# Approximate values from a learned model for known or invented materials

Formula; Space group; System; Functional; Formation energy of a close antisite pair [eV]
cubic B₁₂SnO₂₀; I23; (B_Sn + Sn_B) defect complex, charge: 0; ML-DFT (r2SCAN); 1.98
tetragonal ZnNiTe₂; I-42d; (Ni_Zn + Zn_Ni) defect complex, charge: 0; ML-r2SCAN+rVV10; 0.64
hexagonal Y₈Ga₆Ge₃Pt₃Rh; P6/mmm; (Ge_Rh + Rh_Ge) defect complex, charge: 0; ML-DFT (r2SCAN); 1.08
monoclinic LaGa₂; P2₁/m; (Ga_La + La_Ga) defect complex, charge: 0; ML-r2SCAN+rVV10; 4.00
monoclinic Li₃NbO₄; C2/c; (Li_Nb + Nb_Li) defect complex, charge: 0; ML-DFT (r2SCAN); 1.80
cubic In₃GaP₄; P-43m; (Ga_In + In_Ga) defect complex, charge: 0; ML-DFT (r2SCAN); -0.13
orthorhombic ZrSn; Cmcm; (Sn_Zr + Zr_Sn) defect complex, charge: 0; ML-DFT (r2SCAN); 3.31
ZnH2C4O4; C2/c; H and C on each other's sites, charge: 0; ML-DFT (r2SCAN); 1.38
CaPbV2O8; P21; Pb and Ca on each other's sites, charge: 0; ML-r2SCAN+U; 0.65
tetragonal ThSiO₄; I4₁/a; (Th_Si + Si_Th) defect complex, charge: 0; ML-DFT (r2SCAN); 5.51
cubic BaSrMgSn; F-43m; (Sn_Sr + Sr_Sn) defect complex, charge: 0; ML-DFT (r2SCAN); 2.21
orthorhombic CsNb₂S₄; Pnnm; (Cs_Nb + Nb_Cs) defect complex, charge: 0; ML-DFT (r2SCAN); 6.19